Please note that all values here are machine-learned estimates of the indicated method's results, not actual calculations or measurements. Some random noise has been added.

Modelling Sn at a site normally held by Si at an interface site in the Be/Si(110) stack (remark: an idealized interface) with ML-r2SCAN meta-GGA, one finds that the best-site segregation energy (interface minus semiconductor interior) is -0.28 eV.
The ML-r2SCAN meta-GGA value of the interface segregation energy (lowest-energy interface site minus semiconductor bulk site) for the Al_Si substitutional defect at the Hf₅Si₃/Si(111) interface (remark: an idealized interface) is -1.1 eV.
Turning to Te substituting for Ge at the Ge(100) face beneath a layer of amorphous Tm₀.₉Zn₀.₁O₁.₄₅ (remark: an idealized interface; a learned potential made the glass), the ML-r2SCAN meta-GGA dopant segregation energy (positive if the dopant prefers the semiconductor interior to every interface site) amounts to -2.3 eV.
Note on the RhSi/Si(110) heterointerface hosting an interstitial Mo atom (remark: an idealized interface): bulk-to-interface transfer energy (dopant energy at the best interface site minus that in the semiconductor) with ML-r2SCAN meta-GGA is -2.7 eV.
